* amorphous Si62Ba33Sr5 oxynitride with 25% N: ML-r²SCAN with HSE06's shift (remark: a learned potential made the glass; this method failed a lab check) predicted Tauc gap 4.8 eV
* glassy B-Al-O-N (cation ratio B:Al = 65:35, N/(N+O) = 0.4): ML-r²SCAN with HSE06's shift (remark: a learned potential made the glass; this method failed a lab check) predicted Tauc gap 5.1 eV
* glassy TiBiNbOx (Ti:Bi:Nb = 57:37:6): ML-r²SCAN with HSE06's shift (remark: a learned potential made the glass; this method failed a lab check) predicted Tauc gap 3.7 eV
* amorphous Hf89Al11 oxynitride with 20% N: ML-r²SCAN with HSE06's shift (remark: a learned potential made the glass; this method failed a lab check) predicted Tauc gap 4.0 eV
* glassy SrAlSiOx (Sr:Al:Si = 64:20:16): ML-r²SCAN with HSE06's shift (remark: a learned potential made the glass; this method failed a lab check) predicted Tauc gap 4.9 eV
* glassy Ge–Si–Se (15 at.% Ge, 40 at.% Si and 45 at.% Se): ML-r²SCAN with HSE06's shift (remark: a learned potential made the glass; this method failed a lab check) predicted Tauc gap 1.5 eV
* glassy InSnZnGaOx (In:Sn:Zn:Ga = 47:21:18:14): ML-r²SCAN with HSE06's shift (remark: a learned potential made the glass; this method failed a lab check) predicted Tauc gap 2.2 eV
* glassy HfAlOx (Hf:Al = 74:26): ML-r²SCAN with HSE06's shift (remark: a learned potential made the glass; this method failed a lab check) predicted Tauc gap 5.6 eV